ML-r²SCAN gives a neutral O vacancy defect (Vac_O) in BaY3Al4O12 (Im-3m, cubic) (O-rich growth conditions) a defect formation energy of 0.00 eV. ML-r²SCAN gives a neutral Sn vacancy defect (Vac_Sn) in Co6Sn9B2Pd5Pt (R3m, rhombohedral) (Sn-rich growth conditions) a defect formation energy of 1.63 eV. ML-r²SCAN gives a neutral Ga vacancy defect (Vac_Ga) in ordered Ga0.5Sc0.5N (R3m, rhombohedral) (Ga-rich growth conditions) a defect formation energy of 6.19 eV. ML-r2SCAN+rVV10 gives a neutral N vacancy in CdSnN2 (I-42d) (N-rich) a defect formation energy of 0.40 eV. ML-r²SCAN gives a neutral N vacancy defect (Vac_N) in H13Zn11N12 (P1, triclinic) (N-rich growth conditions) a defect formation energy of -0.03 eV. ML-r²SCAN gives a neutral Cu vacancy in SrPt5Cu2 (I4/mmm) (Cu-rich) a defect formation energy of 0.71 eV. ML-r2SCAN+rVV10 gives a neutral Se vacancy defect (Va_Se) in RbV3Se3 (P63/m, hexagonal) (Se-rich growth conditions) a defect formation energy of 3.96 eV. ML-r²SCAN predicts that a neutral Ga vacancy defect (Vac_Ga) in ordered LaAu2Ga1.5Al0.5 (P-4m2, tetragonal) (Ga-rich growth conditions) has a defect formation energy of 1.47 eV. ML-r²SCAN gives a neutral Zr vacancy defect (Vac_Zr) in Zr5Si3 (I4/mcm, tetragonal) (Zr-rich growth conditions) a defect formation energy of 2.76 eV. ML-r2SCAN+rVV10 predicts that a neutral Te vacancy defect (Vac_Te) in Rb3Y2SbTe6 (C2/m, monoclinic) (Te-rich growth conditions) has a defect formation energy of 3.01 eV. ML-r2SCAN+U predicts that a neutral O vacancy defect (Vac_O) in Y2NiTiO6 (P21/c, monoclinic) (O-rich growth conditions) has a defect formation energy of 6.09 eV. ML-r²SCAN gives a neutral Y vacancy defect (Vac_Y) in AgInY4Se8 (F-43m, cubic) (Y-rich growth conditions) a defect formation energy of 8.03 eV.